Compound, Method, Remark, Static relative permittivity
non-crystalline Sb46S41Se13, ML-r²SCAN, a learned potential made the glass, 23.7